Machine-learning estimates, not calculations

monoclinic ZrO2 [P21/c], Lu on the Zr site next to substitutional Sr on the Zr sublattice by ML-predicted HSE06 -> binding energy of the 0 complex 0.79 eV
alpha-quartz SiO2 [P3221], extra, interstitial carbon atom paired with a copper interstitial by estimated HSE06 -> complex binding energy for total charge +2 -0.74 eV
β-SiC, first-neighbour pair formed by the P_Si substitutional defect and a single Cl atom replacing C by ML-predicted HSE06 -> complex binding energy for total charge +2 0.6 eV
ferroelectric orthorhombic HfO2, 1NN complex of a vacancy left by a missing Hf atom with substitutional Y on the Hf site by ML-HSE06 -> E_B (neutral) 0.88 eV
wurtzite GaN, complex of F at a site normally held by N and an extra Ga atom between lattice sites at nearest-neighbour separation by ML-predicted HSE06 -> complex binding energy, F_N(0) + Ga_i(+1) → F_N–Ga_i(+1) 1.75 eV
α-Al2O3, Mn_Al-V_O complex by ML-HSE06 -> binding energy (positive if they attract) (between neutral defects) 2.15 eV
wurtzite AlN, complex of hafnium substituting for aluminum and indium in place of one aluminum atom by surrogate HSE06 -> binding energy (Fermi level at the valence band's top) -0.02 eV
monoclinic Ga2O3, Ti on Ga's site next to interstitial F by estimated HSE06 -> binding energy of the 0 complex 0.86 eV